Machine-learning estimates for real and hypothetical materials (not calculations):

Formula	Symmetry	Functional	Vacuum work function [eV]
ThOs2SiW(110)	Cmcm	ML-r2SCAN+rVV10	3.3